Rough figures, taken from calculations and perturbed at random.

The approximate DFT-r2SCAN data give the segregation energy (from the interior of Ge) for O_i at the GaAs/Ge(110) heterointerface (1.46×10¹⁴ per cm²) as about -0.18 eV.
The approximate DFT-HSE06 prediction for the segregation energy (from the interior of Si0.75Ge0.25) of substitutional Ga on Ge or Si sites at the Si/Si₀.₇₅Ge₀.₂₅(001) heterointerface (1.66×10¹⁴ per cm²) (remark: the alloy is an ordered stand-in) is 0.00 eV.
System: Se in place of As at the interface of Al0.5Ga0.5As on GaAs(001) (1.56×10¹⁴ per cm²); functional: approximate DFT-HSE06; segregation energy (from the interior of GaAs): 0.02 eV.
Approximate DFT-r2SCAN puts the segregation energy (from the interior of InP) for Bi_As or Bi_P at the In₀.₅Al₀.₅As/InP(001) interface (1.43×10¹⁴ per cm²) at about -0.1 eV.
Question: For Si₀.₅Ge₀.₅ on Ge(001) with a substitutional Ga impurity (Ge or Si site) at the interface (1.55×10¹⁴ per cm²) (remark: the alloy is an ordered stand-in), what is the segregation energy (from the interior of Ge) in approximate DFT-r2SCAN? Answer: 0.01 eV.
For the segregation energy (from the interior of Si0.75Ge0.25) for substitutional Pb on Ge or Si sites at the Si/Si₀.₇₅Ge₀.₂₅(001) heterointerface (1.66×10¹⁴ per cm²) (remark: the alloy is an ordered stand-in), the approximate DFT-r2SCAN value is 0.0 eV.
The segregation energy (from the interior of In0.5Ga0.5P) for Se_As or Se_P at the In₀.₅Ga₀.₅P/GaAs(001) interface (1.56×10¹⁴ per cm²), according to approximate DFT-r2SCAN, is 0.02 eV.
